Crystal & Theory & Remark & Metal gate effective work function [eV] \\
\hline
crystalline HfSnN$_{2}$/a-Al$_{2}$O$_{3}$ interface, interfacial oxygen 7 nm⁻² & ML-r²SCAN & a learned potential made the glass; this method failed a lab check & 4.98 \\